# ML estimates for materials that may not exist

crystal, space group, case, method, remark, E_CBM - E(0/1-) [eV]
Be1 C1 N2, "I-4m2, No. 119", Cu-for-Be substitution, ML-r²SCAN with HSE06 band edges, further charges may be stable, 3.4
SrCuScSe2S, Cmcm, P on S's site, ML-HSE06, further charges may be stable, 1.4
Y5ScN6, C2/m, Zr on Sc's site, ML-r²SCAN with HSE06 band edges, further charges may be stable, 0.0
As2 Mg1, "I4_122, No. 98", O-for-As substitution, ML-HSE06, further charges may be stable, 0.8
Al1 Cu1 Mg2 Se4, "I-42m, No. 121", Ag-for-Mg substitution, ML-r²SCAN with HSE06 band edges, further charges may be stable, 1.9
As1 Be2 P3 Si2, "C2, No. 5", O-for-P substitution, ML-HSE06, further charges may be stable, 0.3
P3 Sn1 Sr3, "P2_1/c, No. 14", Si-for-P substitution, ML-HSE06, further charges may be stable, 1.1
tungsten dinitride, "Fd-3m, No. 227", Sb-for-W substitution, ML-HSE06, further charges may be stable, 1.0